orthorhombic Mg-Mn-Ga-Ni compound Mg₅Mn₁₀Ga₁₈Ni₂₇(100) slab in Immm by ML-DFT-r2SCAN → surface energy γ 1.63 J m-2
rhombohedral gallium telluride (Ga₃Te₄) in R3̄m, (011̄5) face by ML-DFT-r2SCAN → F adsorption energy (r2SCAN) -0.58 eV
chalcopyrite AgAlTe₂(101) with a chalcopyrite CaGeN₂(110) overlayer by ML-r2SCAN+rVV10 with HSE06 band edges → VBO (CaGeN₂ relative to AgAlTe₂) -0.97 eV
V in Im-3m, dilute N solute by ML-DFT-r2SCAN → solution energy E_sol (elemental solute reference) -1.81 eV
amorphous Ta₀.₈Al₀.₂O₂.₃ in contact with 1L MoS₂ by ML-r2SCAN with hybrid band edges (remark: a learned potential made the glass; this method failed a lab check) → conduction band discontinuity (Ta₀.₈Al₀.₂O₂.₃ relative to MoS₂) 1.25 eV
In7AlAs8 in C2/m by ML-DFT-r2SCAN → static relative permittivity 15.9
orthorhombic Al₂GeO₄F₂ in Pnma, Ni_Al defect, in the growth that favours it most by ML-r2SCAN with HSE06 band edges (remark: further charges may be stable) → midgap formation energy 0.68 eV
melt-quenched amorphous 19.8B₂O₃-33.5GeO₂-32.3TeO₂-14.4TiO₂ (mol%) by ML-r2SCAN with HSE06's shift (remark: a learned potential made the glass; this method failed a lab check) → predicted optical gap E_opt from Tauc extrapolation 4.10 eV
melt-quenched amorphous 73.6ZrO₂-22.8MgO-3.6Al₂O₃ (mol%) by ML-r2SCAN+rVV10 (remark: a learned potential made the glass) → E_form -3.51 eV per atom
junction between AlAs₀.₂₅Sb₀.₇₅ and In₀.₈₇₅Al₀.₁₂₅As₀.₅₆₂₅Sb₀.₄₃₇₅ grown on GaSb(110) by ML-HSE06+SOC (remark: this method failed a lab check) → VBO (AlAs₀.₂₅Sb₀.₇₅ relative to In₀.₈₇₅Al₀.₁₂₅As₀.₅₆₂₅Sb₀.₄₃₇₅) -0.27 eV
Cs2WO(O2)F4 in P-1 by ML-r2SCAN+rVV10 → effective hole mass 29.8 mₑ
Hf-terminated HfB₂(0001)–Fe(110) interface by ML-r2SCAN+rVV10 (remark: this method failed a lab check) → work of separation 4.84 J m-2
amorphous SiO₂/HfO₂ with a mixed-oxide dipole layer (75% V, 25% Ce) by ML-DFT-r2SCAN (remark: a learned potential made the glass; this method failed a lab check; the HfO2 is largely crystalline) → change in threshold voltage -0.356 V
cubic scandium cobalt fluoride (ScCoF₆) in Fm3̄m, (100) face, from the bulk band edges by ML-DFT-HSE06 → IP 11.42 eV
junction between Hg₀.₁₈₇₅Mg₀.₈₁₂₅S and Al₀.₇₅Ga₀.₂₅As grown on Hg₀.₁₂₅Mg₀.₈₇₅S(001) by ML-HSE06+SOC (remark: this method failed a lab check) → VBO (Hg₀.₁₈₇₅Mg₀.₈₁₂₅S relative to Al₀.₇₅Ga₀.₂₅As) -1.65 eV
triclinic Te₇As₃O₁₄ in P1 by ML-DFT-r2SCAN → clamped-ion permittivity ε_∞ computed with the r2SCAN functional 5.11
tetragonal nickel iridium boride (Ni₄IrB₃) in P4/ncc by ML-DFT-PBEsol → bulk elastic modulus 285 GPa
rhombohedral NaBO₂ in R3̄c by ML-DFT-HSE06 → predicted band-gap energy 6.06 eV
hexagonal InGaO₃(101̄2)/Mo₂InC(0001) [P6₃/mmc] by ML-r2SCAN+rVV10 (remark: this method failed a lab check) → work of separation 3.08 J m-2
orthorhombic scandium tantalum oxide (ScTaO₄) in Cmcm by ML-DFT-r2SCAN → static relative permittivity 16.4
CaZn3O4 in Pm-3n, (111) surface by ML-RPBE → adsorption energy of atomic hydrogen at the GGA-RPBE level -0.09 eV
trigonal Sr-Ni compound Sr₃Ni₄(0001) slab in P3̄m1 by ML-DFT-r2SCAN → surface energy γ 0.29 J m-2
orthorhombic Bi₂SbRu₆Rh₃S₁₈ in Cmmm by ML-DFT-r2SCAN → predicted band-gap energy 0.00 eV
monoclinic Sr₂B₂O₅ in P2₁/c, Va_B defect, in the growth that favours it most by ML-r2SCAN with HSE06 band edges (remark: further charges may be stable) → midgap formation energy 2.79 eV